Surrogate-model predictions

## tetragonal NbGa3(001)/hexagonal MnAs(10-10)
ML-predicted r2SCAN+rVV10 results
work of separation: 2 J/m²

## hexagonal HfB2(11-20)/orthorhombic Si2N2O(110)
ML-predicted r2SCAN+rVV10 results
remark: this method failed a lab check: work of separation
work of separation: 2.65 J/m²

## cubic Co2MnSi(110)/cubic AuZn(111)
ML-predicted r2SCAN+rVV10 results
work of separation: 2.66 J/m²

## P63/m Nb3Se4(10-10) on Pm-3m HfRu(110)
ML-predicted r2SCAN+rVV10 results
work of separation: 1.98 J/m²

## tetragonal BaO2(001)/hexagonal Zr2N2S(0001)
ML-predicted r2SCAN+rVV10 results
work of separation: 0.84 J/m²

## cubic Co(111)/hexagonal NbN(10-10)
ML-predicted r2SCAN+rVV10 results
work of separation: 3.1 J/m²

## cubic ScRh3(111)/rhombohedral MoS2(0001)
ML-predicted r2SCAN+rVV10 results
remark: this method failed a lab check: work of separation
work of separation: 1.95 J/m²

## cubic Ta(100)/tetragonal AgTaF6(001)
ML-predicted r2SCAN+rVV10 results
remark: this method failed a lab check: work of separation
work of separation: 1.74 J/m²